Surrogate-model predictions

| Formula | Theory | Interface separation energy [J m⁻²] |
|---|---|---|
| Im-3m Nb (110) deposited on P4/mmm MnIr (112) | ML-r2SCAN+rVV10 | 4.57 |